Estimated by a model fitted to DFT

## Ni(001) on ReO3(110) (rhenium trioxide structure)
estimated r²SCAN+rVV10 results
remark: this method has passed no lab check, and failed one on pairs that react
interfacial cleavage energy: 1.38 J/m²

## I4/mcm Mo5Si3(101) on P63/mmc Nb2GaC(0001)
estimated r²SCAN+rVV10 results
work of separation (WoS): 4.75 J/m²

## I-42d AgGaTe2(110) on Immm Rb2PtS2(001)
estimated r²SCAN+rVV10 results
work of separation (WoS): 0.32 J/m²

## Pnma TiSi(110) on Pm-3m YPd3(110)
estimated r²SCAN+rVV10 results
work of separation (WoS): 3.48 J/m²